formula & method & remark & separation work [J/m^2] \\
\hline
TaN-terminated ε-TaN-type TaN(11−21)–La(111) interface & ML-r²SCAN+rVV10 & this method failed a lab check & 2.80 \\
La2O3(0001)–CoAl(110) interface & ML-r²SCAN+rVV10 & this method failed a lab check & 1.18 \\
WO3(001)–Sn(100) interface & ML-r²SCAN+rVV10 & this method failed a lab check & 0.57 \\
TiAl(101) on Ga2O3(0001) (corundum structure) & ML-r²SCAN+rVV10 & this method failed a lab check & 1.90 \\
Ta-terminated TaB2(0001)–Ni(001) interface & ML-r²SCAN+rVV10 & this method failed a lab check & 5.77 \\
NiSi(210)–Cu(001) interface & ML-r²SCAN+rVV10 & this method failed a lab check & 3.10 \\
RhSi(110)–Sn(100) interface & ML-r²SCAN+rVV10 & this method failed a lab check & 1.56 \\
B-terminated ZrB2(0001)–Zn(0001) interface & ML-r²SCAN+rVV10 & this method failed a lab check & 2.62 \\
Sr-terminated SrVO3(001)–Ir(001) interface & ML-r²SCAN+rVV10 & this method failed a lab check & 1.61 \\
Cd(0001) on V-ended V2AlC(0001) (211 MAX structure) & ML-r²SCAN+rVV10 & this method failed a lab check & 2.90 \\
Ca-terminated CaZrO3(010)–Pt(001) interface & ML-r²SCAN+rVV10 & this method failed a lab check & 1.50 \\
GaN(10−10)–W(110) interface & ML-r²SCAN+rVV10 & this method failed a lab check & 3.00 \\
Re(0001) on Li2SiO3(100) (lithium metasilicate structure) & ML-r²SCAN+rVV10 & this method failed a lab check & 0.60 \\
Si-terminated W5Si3(110)–Fe(110) interface & ML-r²SCAN+rVV10 & this method failed a lab check & 3.99 \\
NbB(111)–Pd(111) interface & ML-r²SCAN+rVV10 & this method failed a lab check & 4.52 \\
Mg-terminated MgB2(0001)–Sb(0001) interface & ML-r²SCAN+rVV10 & this method failed a lab check & 0.91 \\